Machine-learning estimates, not calculations

Crystal & Symmetry & System & Theory & Remark & Result \\
\hline
3C-SiC & F-43m & vacancy of C next to interstitial Li & ML-predicted HSE06 & shallow levels aren't counted & transition level above valence band (+2/+1) 1.19 eV \\
monoclinic ZrO2 & - & substitutional Cd on the Zr site in the first coordination shell of Be occupying one Zr site & surrogate HSE06 & shallow levels aren't counted & thermodynamic charge transition level (+1/0) from the valence band 0.62 eV \\
zinc-blende GaP & - & N on the P site paired with a Fe interstitial & ML-estimated HSE06 & shallow levels aren't counted & +1/0 level, VBM-referenced 1.09 eV \\
α-Al2O3 & R-3c & Cd_Al-Sc_Al complex & estimated HSE06 & shallow levels aren't counted & E(+1/0) − E_VBM 0.56 eV \\
HfZrO4 & Pc & F in place of one O atom paired with substitutional I on the O sublattice, an ordered alloy & surrogate HSE06 & shallow levels aren't counted & +4/+2 level, VBM-referenced 0.91 eV \\
m-HfO2 & - & Nb on Hf's site next to interstitial Cu & ML-HSE06 & shallow levels aren't counted & location of ε(+3/+2) above the valence band edge 2.08 eV \\
β-Ga2O3 & - & nearest-neighbor pair of Mo on the Ga site and substitutional Lu on the Ga sublattice & ML-HSE06 & shallow levels aren't counted & energy of the +2/+1 transition above the valence band top 2.03 eV \\
α-quartz SiO2 & P3221 & S in place of one O atom beside a Ca atom occupying a Si site & surrogate HSE06 & shallow levels aren't counted & transition level above valence band (+2/+1) 1.81 eV \\
wurtzite BeO & - & vanadium interstitial defect paired with a potassium interstitial defect & ML-hybrid DFT (HSE06) & shallow levels aren't counted & transition level ε(+2/+1) measured from the VBM 6.08 eV \\
wurtzite AlN & - & Mn_Al substitutional defect next to substitutional Li on the Al site & surrogate HSE06 & shallow levels aren't counted & thermodynamic charge transition level (-1/-2) from the valence band 2.42 eV \\
cubic ZnS & - & interstitial Ni atom directly beside the Nb-on-Zn substitution & ML-HSE06 & shallow levels aren't counted & +1/0 level, VBM-referenced 2.4 eV \\
InGaZnO4 & P2/m & As on O's site next to Re on Zn's site, an ordered alloy & surrogate HSE06 & shallow levels aren't counted & +3/+2 thermodynamic level (from VBM) 1.46 eV \\
2H-WSe2 & - & nearest-neighbor pair of a V_Se vacancy and sulfur replacing a selenium atom & ML-HSE06 & shallow levels aren't counted & thermodynamic charge transition level (0/-1) from the valence band 1.08 eV \\
wurtzite ZnO & - & N at an interstitial site paired with substitutional Cu on the Zn site at nearest-neighbour distance & ML-estimated HSE06 & shallow levels aren't counted & ε(0/-1) referenced to the valence band edge 1.92 eV \\
rutile TiO2 & - & complex of substitutional S on the O sublattice and interstitial Ni & estimated HSE06 & shallow levels aren't counted & ε(+1/0) − E_V 2.74 eV \\
zinc-blende InP & - & Sc at a site normally held by In paired with the In vacancy at nearest-neighbour distance & estimated HSE06 & shallow levels aren't counted & transition level above valence band (-1/-2) 0.69 eV \\
diamond (C) & - & first-neighbour pair formed by N at a site normally held by C and Bi at a site normally held by C & surrogate HSE06 & shallow levels aren't counted & +1/0 level, VBM-referenced 2.08 eV \\
rutile SnO2 & - & Ca on the Sn site next to Sb replacing a Sn atom & ML-HSE06 & shallow levels aren't counted & ε(0/-1) − E_V 0.88 eV \\
zircon-type ZrSiO4 & - & Ti on Zr's site next to interstitial H & surrogate HSE06 & shallow levels aren't counted & -2/-3 level relative to the VBM 6.43 eV \\
bixbyite In2O3 & Ia-3 & Cl_O-O_i pair & estimated HSE06 & shallow levels aren't counted & ε(+1/-1) referenced to the valence band edge 1.83 eV \\
c-Si & - & S substituting for Si next to a K interstitial & surrogate HSE06 & shallow levels aren't counted & ε(+1/0) referenced to the valence band edge 1.06 eV \\
wurtzite gallium nitride & - & interstitial vanadium complexed with scandium incorporated on the gallium sublattice & ML-HSE06 & shallow levels aren't counted & (+/0) thermodynamic transition level above the valence band edge 2.85 eV \\
2H-WS2 & - & Ti-on-W substitution with substitutional W on the S site as its nearest neighbour & ML-predicted HSE06 & shallow levels aren't counted & transition level for 0/-1 relative to the VBM 0.25 eV \\
tetragonal SrTiO3 & I4/mcm & Sc on Sr's site next to interstitial vanadium (V, which isn't a vacancy) & estimated HSE & shallow levels aren't counted & transition level ε(+1/0) measured from the VBM 3.2 eV \\
β-Si3N4 & - & interstitial Na atom immediately neighbouring C substituting for Si & ML-estimated HSE06 & shallow levels aren't counted & -1/-3 ionization level above the VBM 4.81 eV \\
ceria (CeO2) & Fm-3m & nearest-neighbor pair of a missing O atom and N at an O site & ML-HSE06 & shallow levels aren't counted & +7/+6 charge-state transition energy above the VBM 0.9 eV \\
Cu2O & Pn-3m & nearest-neighbour pair of a single Zr atom replacing Cu and an interstitial Co atom & surrogate HSE06 & shallow levels aren't counted & ε(+2/+1) above the valence band maximum 0.78 eV \\
bixbyite Y2O3 & - & phosphorus replacing an yttrium atom paired with tin in place of one yttrium atom & surrogate HSE06 & shallow levels aren't counted & transition level above valence band (-1/-3) 4.85 eV \\
hafnon (HfSiO4) & - & F substituting for O in the first coordination shell of Re substituting for Si & ML-predicted HSE06 & shallow levels aren't counted & energy of the -1/-2 transition above the valence band top 5.8 eV \\